# Neural-network predictions for possibly hypothetical materials (not calculations)

Crystal & Space group & Method & Remark & Result \\
\hline
AuCu on Si(111), with segregated S & - & ML-r2SCAN & - & areal energy density of the interface 0.43 J m⁻² \\
LaTi4Ru5 & P4/mmm & ML-r2SCAN & - & modulus of rigidity 80 GPa \\
Cr(110) on V-ended V3Si(001) (A15 structure) & - & ML-r2SCAN+rVV10 & this method failed a lab check & ideal work of separation 4.19 J m⁻² \\
Si0.9Al0.1O1.95/MoS2 monolayer & - & ML-r2SCAN with hybrid band edges & a learned potential made the glass; this method failed a lab check & conduction-edge offset (barrier for electrons) 3.09 eV \\
Imm2 Cu2SnTe3(121) on F-43m ZnS(110) & - & ML-r2SCAN+rVV10 & this method failed a lab check & ideal work of separation 0.42 J m⁻² \\
SiO2/MoTe2 monolayer & - & ML-r2SCAN with hybrid band edges & a learned potential made the glass; this method failed a lab check & conduction-edge offset (barrier for electrons) 2.51 eV \\
Pm-3m HfIr3(100) on I4/mmm K2HgO2(001) & - & ML-r2SCAN+rVV10 with HSE06 band edges & this method failed a lab check & n-type Schottky barrier 1.02 eV \\
ZrS3 monolayer contacted by Nb(100) & - & ML-r2SCAN+rVV10 & - & unrelaxed work of adhesion 6.47 J m⁻² \\
Hg10NiO40Ti9 & C2 & ML-r2SCAN+U & - & estimated band gap 1.07 eV \\
β-Al1.5Ga0.5O3/β-Al0.5In0.5GaO3 on β-Al0.75In0.25GaO3(001) & - & an ML model of a dielectric-dependent hybrid with spin–orbit coupling & this method failed a lab check & barrier height for electrons going from the first layer to the second layer -1.29 eV \\
CsHf2O6 & Fd-3m & ML-r2SCAN+rVV10 & - & modulus of rigidity 54 GPa \\
CeO8S2Tl & R-3m & ML-r2SCAN+U and HSE06 & - & total (electronic + ionic) dielectric constant 12.6 \\